Learned estimates of DFT results for possibly hypothetical materials:

| compound | functional | remark | n-type Schottky barrier [eV] |
|---|---|---|---|
| PdGa/6H-SiC(0001) Schottky junction | ML-r²SCAN with HSE06 band edges | this method failed a lab check | 1.37 |
| Ca5Sb3 on Si(001), with segregated Ge | ML-r²SCAN with HSE06 band edges | this method failed a lab check | 0.33 |
| Ca2N on Si(001), with segregated Ge | ML-r²SCAN with HSE06 band edges | this method failed a lab check | 0.44 |
| ReO3/O-terminated diamond(110) Schottky junction | ML-r²SCAN with HSE06 band edges | this method failed a lab check | 3.51 |
| TiCu/InAlP2(001) Schottky junction | ML-r²SCAN with HSE06 band edges | this method failed a lab check | 0.96 |
| MoB/6H-SiC(000-1) Schottky junction | ML-r²SCAN with HSE06 band edges | this method failed a lab check | 1.05 |
| ScNi/CdSe(000-1) Schottky junction | ML-r²SCAN with HSE06 band edges | this method failed a lab check | -0.12 |
| HfGe on GaN(10-10) | ML-r²SCAN with HSE06 band edges | this method failed a lab check | 0.64 |
| Ta2Se/GaAs(001) Schottky junction | ML-r²SCAN with HSE06 band edges | this method failed a lab check | 0.66 |
| NbNi3/AlGaN2(0001) Schottky junction | ML-r²SCAN with HSE06 band edges | this method failed a lab check | 1.82 |
| LaSi2/ZnO(0001) Schottky junction | ML-r²SCAN with HSE06 band edges | this method failed a lab check | -0.71 |
| ZrOs2 on Ge(001) | ML-r²SCAN with HSE06 band edges | this method failed a lab check | 0.42 |
| HfSi on ZnO(10-10) | ML-r²SCAN with HSE06 band edges | this method failed a lab check | -0.25 |
| Ni2Ge on β-Ga2O3(-201) | ML-r²SCAN with HSE06 band edges | this method failed a lab check | 0.72 |
| ScNiSi/6H-SiC(000-1) Schottky junction | ML-r²SCAN with HSE06 band edges | this method failed a lab check | 1.05 |
| Mo3Ge/InAlP2(001) Schottky junction | ML-r²SCAN with HSE06 band edges | this method failed a lab check | 1.04 |
| Zr3Cu4Si2/CdZnTe2(110) Schottky junction | ML-r²SCAN with HSE06 band edges | this method failed a lab check | 0.45 |
| YPd3 on InAlAs2(001) | ML-r²SCAN with HSE06 band edges | this method failed a lab check | 0.51 |
| V3Ge/GaN(10-10) Schottky junction | ML-r²SCAN with HSE06 band edges | this method failed a lab check | 0.77 |
| MgLa/AlGaN2(000-1) Schottky junction | ML-r²SCAN with HSE06 band edges | this method failed a lab check | 1.72 |
| Zr3Cu4Si2/In2AsP(001) Schottky junction | ML-r²SCAN with HSE06 band edges | this method failed a lab check | -0.06 |
| PdBi2 on AlN(10-10) | ML-r²SCAN with HSE06 band edges | this method failed a lab check | 2.95 |
| LaRh2/Si(111) Schottky junction, with segregated H | ML-r²SCAN with HSE06 band edges | this method failed a lab check | 0.58 |
| Nb3Te on GaN(10-10) | ML-r²SCAN with HSE06 band edges | this method failed a lab check | 0.84 |